Within ML-r2SCAN, Cr2 H6 O14 Rb1 Y3 (R3̄m) is found to have a shear modulus G of 27.5 GPa.
B6 Ce1 Co12 (R3̄m) was studied in ML-r2SCAN, where its shear modulus G equals 124 GPa.